ML-DFT (r2SCAN) gives Yb<sub>4</sub>OCl<sub>6</sub> (P6<sub>3</sub>mc) a clamped-ion dielectric permittivity ε(∞) of 4.2. ML-DFT (r2SCAN) gives Co<sub>4</sub>Cu<sub>8</sub>GeSi<sub>3</sub> (R-3m) a G-modulus of 61 GPa. ML-HSE06 with spin–orbit coupling gives In<sub>x</sub>Ga<sub>1−x</sub>Sb (x = 0.25)/AlAs<sub>1−x</sub>Sb<sub>x</sub> (x = 0.0625) on a (001) In<sub>0.5</sub>Al<sub>0.5</sub>Sb substrate (remark: this method failed a lab check) a VBO (In<sub>0.25</sub>Ga<sub>0.75</sub>Sb − AlAs<sub>0.9375</sub>Sb<sub>0.0625</sub>) of 0.5 eV. ML-r²SCAN+rVV10 gives a (10-10)-oriented surface of Ba<sub>3</sub>Sr<sub>3</sub>(TeO<sub>6</sub>)(VO<sub>4</sub>)<sub>2</sub> (P321) an E<sub>vac</sub> − E<sub>VBM</sub> of 5.1 eV. ML-DFT (r2SCAN) gives a neutral Ru vacancy in RuGe (Pnma) (Ru-rich) an energy of formation of 0.9 eV. ML-DFT (LDA) gives Pd<sub>3</sub>Tl (P6<sub>3</sub>/mmc) an estimated band gap of 0.0 eV. ML-DFT (r2SCAN) predicts that the (10-1) surface of Sr2TbRuO6 (P21/c) (from the bulk band edges) (remark: 4f levels left out) has an E<sub>vac</sub> − E<sub>VBM</sub> of 5.3 eV. ML-DFT (r2SCAN) gives a (110)-oriented surface of CaB<sub>2</sub>C<sub>14</sub> (Cmm2) (from the bulk band edges) an E<sub>vac</sub> − E<sub>VBM</sub> of 4.6 eV. ML-DFT (r2SCAN) predicts that K<sub>5</sub>Au<sub>6</sub>Ta (Immm) has an ω<sub>p</sub> of 2.4 eV. ML-DFT (r2SCAN) gives a (211)-oriented surface of S<sub>2</sub>CuGe (Fm-3m) a surface energy of 0.2 J/m^2. ML-r²SCAN+rVV10 predicts that a (11-1)-oriented surface of BaSr<sub>2</sub>I<sub>6</sub> (C2/c) has an E<sub>vac</sub> − E<sub>VBM</sub> of 6.5 eV. ML-r²SCAN with hybrid band edges predicts that the GaN–amorphous Hf<sub>0.7</sub>B<sub>0.3</sub>O<sub>1.85</sub> interface (remark: a learned potential made the glass; this method failed a lab check) has a CBO (Hf<sub>0.7</sub>B<sub>0.3</sub>O<sub>1.85</sub> − GaN) of 2.4 eV.